Q: What does ML-r²SCAN give for TlAl5O8(OH)2 (C2) (at 300 K)?
A: The percentage contribution of tunneling to thermal conductivity is 7.

Q: What does ML-r²SCAN give for SrCaCdPbF8 (I41/amd, #141) (calculated at 300 K)?
A: The percentage contribution of tunneling to thermal conductivity is 28.

Task: estimate the ML-r²SCAN result for BaGaF5 (P212121, #19) (calculated at 300 K).
Answer: percentage contribution of tunneling to thermal conductivity 27

Task: estimate the ML-r²SCAN+U result for Mn2WO4 (C2/c, #15) (calculated at 300 K).
Answer: percentage contribution of tunneling to thermal conductivity 7